Surrogate-model predictions

- Ge₂As₂Te₅(0001) deposited on Pr₂O₂Te(101): ML-r²SCAN+rVV10 ideal work of separation (W_sep) 0.45 J/m^2
- Nb₅N₆(0001) deposited on MgV₂O₆(101̄): ML-r²SCAN+rVV10 (remark: this method failed a lab check: work of separation) ideal work of separation (W_sep) 2.43 J/m^2
- Pnma Pt2Ge3(100) on Pbcn Mo2C(111): ML-r²SCAN+rVV10 ideal work of separation (W_sep) 3.67 J/m^2
- P63/mmc Mg(0001) on Im-3m Mo(100): ML-r²SCAN+rVV10 ideal work of separation (W_sep) 2.68 J/m^2
- Os(0001) deposited on SrCuAs(0001): ML-r²SCAN+rVV10 (remark: this method failed a lab check: work of separation) ideal work of separation (W_sep) 1.36 J/m^2
- CoSi₂(110) deposited on RbO(011): ML-r²SCAN+rVV10 (remark: this method failed a lab check: work of separation) ideal work of separation (W_sep) 0.67 J/m^2
- KCl(100) deposited on SrO₂(001): ML-r²SCAN+rVV10 ideal work of separation (W_sep) 0.33 J/m^2
- Co₂AlSi₂(011̄1) deposited on CaMg₂As₂(0001): ML-r²SCAN+rVV10 (remark: this method failed a lab check: work of separation) ideal work of separation (W_sep) 1.25 J/m^2
- Ti₂C(111) deposited on Hf(101̄0): ML-r²SCAN+rVV10 ideal work of separation (W_sep) 5.07 J/m^2
- hexagonal Co(0001) deposited on Mo₂N(101): ML-r²SCAN+rVV10 ideal work of separation (W_sep) 4.48 J/m^2
- Na(100) deposited on TiH₂(112): ML-r²SCAN+rVV10 ideal work of separation (W_sep) 0.71 J/m^2
- Y₂BiO₂(101) deposited on LiTl(110): ML-r²SCAN+rVV10 ideal work of separation (W_sep) 1.04 J/m^2
- P21/m MoTe2(001) on P63/mmc PtSn(10-10): ML-r²SCAN+rVV10 ideal work of separation (W_sep) 0.56 J/m^2
- I-42m Zr3GeO8(101) on Pm-3m KHgF3(110): ML-r²SCAN+rVV10 ideal work of separation (W_sep) 1.77 J/m^2
- P-6m2 WC(11-20) on P63mc ZnS(10-10) [4H polytype]: ML-r²SCAN+rVV10 (remark: this method failed a lab check: work of separation) ideal work of separation (W_sep) 1.56 J/m^2
- α-W(111) deposited on RbErS₂(0001): ML-r²SCAN+rVV10 (remark: this method failed a lab check: work of separation) ideal work of separation (W_sep) 0.4 J/m^2